Estimates, from a fitted model

Each compound, then its ML-estimated melting temperature T_m [K]
CsBi3AuBr13 = 550
CaSb<sub>2</sub>MoO<sub>7</sub> = 1100
Al22Pd5 = 1100
YSi<sub>6</sub> = 1200
K3AsS3 = 870
Zn<sub>2</sub>SiNi<sub>2</sub>O<sub>6</sub> = 1700
Zn<sub>2</sub>Au = 910
TaCu2 = 1500
Tb<sub>11</sub>Al = 1300
Cl<sub>3</sub>InMg = 640
KCl<sub>0.02</sub>Br<sub>0.98</sub> = 990
Sc<sub>2</sub>Ni<sub>7</sub> = 1600
EuClI = 1000
Be0.5Zn0.5O = 2000
Rb<sub>2</sub>SeBr<sub>6</sub> = 880
BiCl5 = 370
K3NdAg3I9 (potassium neodymium silver iodide) = 730
Ce<sub>2</sub>Si<sub>5</sub>Pd<sub>3</sub> = 1600
EuFe<sub>2</sub> (Imma) = 1300
Cs<sub>0.98</sub>Rb<sub>1.02</sub> = 320
Sn<sub>0.9</sub>Cu<sub>0.1</sub>O<sub>2</sub> = 1800
Er<sub>2</sub>Ti<sub>4</sub>O<sub>11</sub> = 2000
V<sub>2</sub>O<sub>2.85</sub>N<sub>0.15</sub> = 2000
Zr<sub>3</sub>As<sub>2</sub> = 2300